Compound, Space group, System, Method, Remark, Result
orthorhombic NaAl2Ti2NbO10, "Amm2, no. 38", -, ML-r²SCAN, without LO-TO splitting, maximum zone-center phonon frequency (no LO-TO splitting) 921 cm⁻¹
cubic LiSr4B3N6, "Im-3m, no. 229", -, ML-r²SCAN, -, electronic part of the relative permittivity at the r²SCAN level 3.92
"melt-quenched amorphous silicon yttrium scandium oxynitride (Y/(Si+Y+Sc) = 0.39, Sc/(Si+Y+Sc) = 0.12, N/(N+O) = 0.15)", -, -, an ML model of a learned potential, -, ρ 3.82 g/cm3
"R-3m YOF(0001) on R-3c Al2O3(01-12), fit 2", -, -, ML-r2SCAN+rVV10 with HSE06 band edges, -, valence band lineup (YOF measured from Al2O3) -0.25 eV
orthorhombic Sr3Ag2Ge2, "Immm, no. 71", (010) facet, ML-r²SCAN, -, E_vac − EF 2.81 eV
Y6Ir5Ru10Pt3, Ibca, -, ML-r²SCAN, -, plasma energy ħω_p 2.92 eV
Ta2Fe3NiS8, Fmm2, "S and Fe on each other's sites, charge: 0", ML-r²SCAN, -, energy required to interchange two atoms on nearby lattice sites 3.42 eV
PtGeTa2O8, Cmmm, -, "ML-r2SCAN+U, with HSE06's ε∞", -, ε(0) 27.6
trigonal ScCoSe3, "P-31m, no. 162", "neutral Co-site vacancy, Co-rich growth conditions", ML-r2SCAN+rVV10, -, ΔEf 1.99 eV
triclinic KCu2Pt3, "P-1, no. 2", -, ML-r2SCAN+rVV10, -, bulk modulus 128 GPa
hexagonal ThCoAlH2, "P63/mmc, no. 194", -, ML-r²SCAN, -, rigidity modulus 44.7 GPa
"Fm-3m KI(100) on R-3m RbYS2(10-14), fit 2", -, -, ML-r2SCAN+rVV10, this method failed a lab check, work of separation 0.32 J/m^2
rhombohedral Tb7LiI12, "R-3, no. 148", -, ML-r2SCAN+rVV10, -, effective hole mass 2.40 mₑ
Hf15Na16Bi, Cm, -, ML-r²SCAN, -, bulk modulus 25.3 GPa
GaNbO4, C2/m, W on Nb's site, ML-DD-RSH-CAM, further charges may be stable, E(+1/0) - E_VBM 4.75 eV
Li2O2, C2/m, F on O's site, ML-HSE, further charges may be stable, E(+1/0) - E_VBM 0.88 eV
C7H6N4O4, P-1, -, ML-HSE, -, estimated VBM–CBM gap 3.08 eV
tetragonal Ba4Al2Te2Se5, "P4/mbm, no. 127", K substituting for Ba, ML-r2SCAN+rVV10 with HSE06 band edges, further charges may be stable, E(0/−1) - E_VBM 0.48 eV
InP/In0.1875Al0.75Ga0.0625As heterojunction grown on InP(001), -, -, ML-HSE06 with spin–orbit coupling, this method failed a lab check, valence band lineup (InP measured from In0.1875Al0.75Ga0.0625As) -0.15 eV
P-3m1 SiTe2(01-11) on Fm-3m NdTe(100), -, -, ML-r2SCAN+rVV10, this method failed a lab check, work of separation 1.27 J/m^2
tetragonal YRhC, "P42/mmc, no. 131", (114) facet, ML-r²SCAN, -, E_vac − EF 3.32 eV
monoclinic CsIn4Sb5, "Pm, no. 6", -, ML-r2SCAN+rVV10, -, estimated VBM–CBM gap 0.18 eV
Pt(001) on OsB2(110) (ruthenium diboride structure), -, -, ML-r2SCAN+rVV10, this method failed a lab check, work of separation 4.46 J/m^2
trigonal gadolinium(III) telluride, "P-3m1, no. 164", (0001) facet, ML-r²SCAN, -, E_vac − E_VBM 6.15 eV
tetragonal ordered YTe0.8Se0.2, "I4/m, no. 87", (101) facet, an ML model of the study of adsorption in HSE06 (starting from r2SCAN+rVV10's structures), -, ΔE_O* (HSE06) -2.01 eV
ferroelectric orthorhombic ZrO2(100) grown on SiC2N4(110), -, -, ML-r2SCAN+rVV10 with HSE06 band edges, -, valence band lineup (ZrO2 measured from SiC2N4) -1.01 eV
SrLaCaTe2Co, Cmcm, -, ML-r2SCAN+rVV10, without LO-TO splitting, maximum zone-center phonon frequency (no LO-TO splitting) 220 cm⁻¹
orthorhombic Ba4Nb18In6NiPd3, "Pnma, no. 62", -, ML-GGA-PBEsol, -, rigidity modulus 25.5 GPa
triclinic AgZn3InS5, "P1, no. 1", "N substituting for S, at the chemical potential limit most favorable to the defect", ML-r2SCAN with HSE06 band edges, further charges may be stable, formation energy (EF = Eg/2) 2.91 eV
Ti(SeO3)2, P21/c, at 300 K, ML-r²SCAN, -, kL (no isotope scattering) 1.55 W m-1 K-1
AlxGa1−xN (x = 0.0625)/ZnO heterojunction grown on GaN(10−10), -, -, ML-HSE06 with spin–orbit coupling, this method failed a lab check, conduction band lineup (ZnO measured from Al0.0625Ga0.9375N) -0.43 eV
orthorhombic Lu3InTe6, "C222, no. 21", -, "ML-r2SCAN+rVV10, without spin-orbit coupling, over all directions", -, electron effective mass 0.39 mₑ